Q: What does ML-r2SCAN+rVV10 give for monoclinic C9H3VCl4F2N2 (C2/c)?
A: The m_h is 11.1 m₀.

Q: What does ML-HSE06 give for monoclinic Rb3K3Lu4O9 (P2/m) (remark: without LO-TO splitting)?
A: The top zone-centre optical mode is 592 1/cm.